Properties predicted by machine learning for materials that may not exist.

ML-r2SCAN run on SnSi2S6 (C2/c) finished: electronic permittivity = 5.32
ML-r²SCAN+rVV10 run on bilayer YSe3 (remark: this method failed a lab check) finished: work of separation = 0.372 J/m²
ML-r2SCAN run on SiBAsO6 (P212121), at 300 K finished: isotopically pure lattice thermal conductivity = 7.1 W/(m K)
ML-r2SCAN run on neodymium pyrosilicate (Nd2Si2O7) (P4_12_12) finished: electronic permittivity = 3.32
ML-r2SCAN run on Pb13O10Br6 (C2/c), (001) facet finished: surface energy = 0.16 J/m2
ML-r2SCAN run on Al2GeTe (P3m1) finished: estimated band gap = 0.94 eV
ML-r²SCAN+rVV10 run on amorphous N72Zn23Al5 oxide (remark: a learned potential made the glass) finished: density = 3.69 g/cm³
ML-r2SCAN run on Zr-Fe-Rh compound Zr5FeRh6 (Immm), (010) facet finished: adsorption energy of H by r2SCAN = -0.86 eV
ML-r2SCAN run on potassium scandium selenide (KScSe2) (R-3m), neutral Se vacancy defect (Vac(Se)), at the Se-rich extreme finished: formation energy = 4.56 eV
ML-r2SCAN run on Nb-Rh-Au compound Nb6RhAu (Pm-3) finished: bulk modulus = 205 GPa
ML-r²SCAN+rVV10 run on P42/mnm IrO2(100) on I4/mmm Ba2ZrO4(001), fit 2 (remark: this method failed a lab check) finished: work of separation = 0.97 J/m²
ML-r²SCAN+rVV10 run on zinc lanthanum silicon oxide glass (La/(Zn+La+Si) = 0.29, Si/(Zn+La+Si) = 0.14) (remark: a learned potential made the glass) finished: Young's modulus = 81 GPa
ML-r2SCAN run on GdSn2BSF8 (Cm) finished: mean electron effective mass = 2.21 m_e
ML-r²SCAN+U run on Cu2NiV3(TeO4)6 (P1) finished: hole mass = 14.3 m_e
ML-r2SCAN run on LuRh2In (Fm-3m), (110) surface finished: work function = 4.05 eV
ML-DD-RSH-CAM run on Mg2BrCl3 (R-3m), Br vacancy defect (Vac(Br)) (remark: further charges may be stable) finished: transition level above valence band (0/-1) = 6.17 eV
ML-r²SCAN+rVV10 run on Rb2SrLa2AmAgBr14 (P-1) finished: mean electron effective mass = 21.9 m_e
ML-r2SCAN run on Mg9In3Ga8Co24Sn4 (P3m1) finished: estimated band gap = 0.00 eV
ML-r2SCAN run on Nb11B4Ir3C3 (R-3) finished: plasma frequency = 2.38 eV
ML-r²SCAN with HSE06 band edges run on CAS2 (CaAl2Si2O8) (P-1), Ca-site Li (Li(Ca)) (remark: further charges may be stable) finished: transition level above valence band (0/-1) = 1.76 eV
ML-RPBE run on OCo2Zn5 (P4_1), (001) facet finished: adsorption energy of OH by RPBE = 0.05 eV
ML-HSE06 run on C3H6N2O (I4_1/a), (112) facet, from the bulk band edges finished: ionization energy = 7.04 eV
ML-r2SCAN run on crystalline Si3RuC4 on a ZrO2 substrate, with 4.5 interfacial O atoms per nm² (remark: a learned potential made the glass) finished: unrelaxed work of separation = 3.64 J/m²
ML-r2SCAN run on RuCoAl2Ge (P4/mmm) finished: formation energy = -0.32 eV/atom
ML-r²SCAN+rVV10 with HSE06 band edges run on P2_1/m ZrSe3(001) deposited on F-43m GaP(110) finished: valence offset (film less substrate) = -0.27 eV
ML-r2SCAN run on samarium tin germanide (Sm4SnGe2) (I-42d) finished: plasma frequency = 0.75 eV
ML-r2SCAN run on strontium mercury hafnium oxide (SrHgHf2O6) (Cmcm) finished: mean electron effective mass = 0.49 m_e
ML-r2SCAN run on Ca2Y3TeAs2F5 (P4_2/m) finished: electronic permittivity = 6.12
ML-r²SCAN+rVV10 run on lithium bismuth tantalum oxide (Li2BiTaO6) (P2/c), (010) facet finished: ionization energy = 6.91 eV
ML-HSE06 run on Pb2GdSbO6 (C2/m) finished: estimated band gap = 3.42 eV
ML-HSE06 run on silicon scandium strontium oxide glass (Sc/(Si+Sc+Sr) = 0.31, Sr/(Si+Sc+Sr) = 0.27) (remark: a learned potential made the glass) finished: estimated gap with tail states = 5.51 eV
ML-r2SCAN run on a-SiO2/(Lu,P)Ox/a-HfO2 (Lu:P = 75:25 in the interlayer) (remark: a learned potential made the glass; this method failed a lab check; the HfO2 is largely crystalline) finished: threshold shift = -0.247 V